Machine-learning estimates, not calculations

At the estimated HSE06 level, tungsten on the silicon site paired with a chlorine atom at an interstitial site in 4H-SiC in P63mc (remark: shallow levels aren't counted) shows a +2/+1 thermodynamic level (from VBM) of 1.1 eV.